Approximate values: calculated results with some random noise added.

Checked the approximate r2SCAN segregation energy E_seg from the In₀.₅Ga₀.₅P interior for B incorporated on Ga or In sites at the In₀.₅Ga₀.₅P/GaAs(001) heterojunction interface (1.56·10¹⁴ at./cm²) and got -0.10 eV.
The approximate HSE06 number for the (+1/0) donor level below the conduction band of the P-B pair (P_Si–B_Si) in zircon-type HfSiO₄ is 6.1 eV.
In the case of the Zn-B pair (Zn_Ga–B_Ga) in GaN, the pair binding energy (positive = bound) for neutral pair from neutral constituents from approximate HSE06 is about -0.12 eV.
Modelling Ta(110) on ScN(001) (rock salt structure) with approximate r2SCAN+rVV10 with HSE06 band edges, one finds that the n-type Schottky barrier height is -0.4 eV.
Approximate r2SCAN migration barrier ΔEm in all three dimensions (upper limit) for Ni interstitial migration in rutile GeO₂ (P4₂/mnm, q=+2, unpaired electrons: 2) (remark: By the program's test, r2SCAN's top is a crossing of two electronic states, and not a smooth saddle): about 1.93 eV.
The approximate r2SCAN energy change on moving the impurity from the main interface site to the In site in the bulk of In₀.₅Al₀.₅As for silicon incorporated on aluminum, gallium or indium sites at the interface between In₀.₅Al₀.₅As and the In₀.₅Ga₀.₅As(001) substrate (1.44·10¹⁴ at./cm²) is about 0.21 eV.
Within the approximate r2SCAN+rVV10 with HSE06 band edges approximation, the conduction band step from AgCu₂PS₄ to Cu₃AsS₄ for Pmn2₁ Cu₃AsS₄(110) on top of Pmn2₁ AgCu₂PS₄(110) takes the value about -1.36 eV.
The approximate HSE06 (0/-1) acceptor level below the conduction band for a Fe dopant on a Ga site (Fe_Ga) in GaN is about 0.16 eV.
